Estimates from a network trained on simulations for known or invented materials:

With ML-r2SCAN+rVV10 and r2SCAN, we obtain for KBiS2 (space group P21/c, No. 14) a polaronic binding energy of a hole of 79 meV. With ML-r2SCAN+U, we obtain for RbNiScF6 (space group Imma, No. 74) a Weiss temperature of -19 K. Calculations on CuAu3 (space group C2/m, No. 12) with ML-r²SCAN yield a reflectivity at 633 nm of 74 %. With ML-r²SCAN, we obtain for Mg2Pd3Cu (space group P4/mmm, No. 123) an abs((N_↑ − N_↓)/(N_↑ + N_↓)) at EF of 4 %. Calculations on Cr2Si9Au3 (space group I4/m, No. 87) with ML-r²SCAN yield an rms electron group velocity at EF of 3.6 ×10⁵ m/s. Calculations on PtAu4 (space group I4/m, No. 87) with ML-r²SCAN yield a modulus of elasticity of 79 GPa. With ML-r²SCAN, we obtain for Y5Cu3 (space group P4/mmm) a modulus of elasticity of 80 GPa. Calculations on SrRuRhP (space group P4/nmm, No. 129) with ML-r²SCAN yield a ν of 0.27. Calculations on Si3Te2 (space group I4/mmm) with ML-r2SCAN+rVV10 yield a phonon free energy at 298 K of -14 meV per atom. With ML-r²SCAN, we obtain for BaTi2O5 (space group P-1, No. 2) a phonon free energy at 200 K of 55 meV per atom. Calculations on Rb2Te2 (space group P-62m) with ML-r2SCAN+rVV10 yield an E(VB) − E(VB−1) of 0.00 eV. With ML-r²SCAN, we obtain for CoNiCu2As2 (space group Ibam, No. 72) an average interband contribution to Im(ε) in the 800–2500 nm range of 30. With ML-r²SCAN, we obtain for Fe4RhGe (space group P4/mmm, No. 123) an interband ε2 at 1.5 eV of 30. Calculations on LiB5O2N4 (space group P-4m2, No. 115) with ML-HSE06 yield an optical polarizability of 10 Å³ per formula unit. Calculations on ScCuTe2 (space group Pnma, No. 62) with ML-r²SCAN yield an elastic stiffness C44 of 26 GPa. With ML-r²SCAN, we obtain for YCrSi3 (space group P63/mmc, No. 194) a Pugh ratio (K/G) of 1.5. With ML-r²SCAN, we obtain for Sr6Sc3Sn2PbAu18 (space group C2/m, No. 12) an rms electron group velocity at EF of 4.4 ×10⁵ m/s. With ML-r²SCAN, we obtain for Ni2ZnAl (space group Fm-3m, No. 225) a net magnetization of 0.00 μB per atom. Calculations on Ir5Rh5Co2 (space group C2/m, No. 12) with ML-r²SCAN yield a maximum ρλ over the transport axes of 12 ×10⁻¹⁶ Ω m². With ML-r²SCAN, we obtain for Al9Fe3Co3Ir5 (space group I4mm, No. 107) a predicted SOC-corrected band gap of 0.0 eV. With ML-r²SCAN, we obtain for La4Ni2Pd (space group Cc, No. 9) a wavelength of the reflectance dip of 467 nm. Calculations on AgBa2Br5 (space group C2/c) with ML-r2SCAN+rVV10 yield a mean sound velocity vm of 1.7 km s⁻¹. With ML-r²SCAN, we obtain for Ba3Cd2Sc2P2O5 (space group I4/mmm, No. 139) a modulus of elasticity of 120 GPa. With ML-r²SCAN, we obtain for Hf4GaB6 (space group Cmmm, No. 65) an electronic density of states at the Fermi level N(EF) of 0.20 per eV per atom.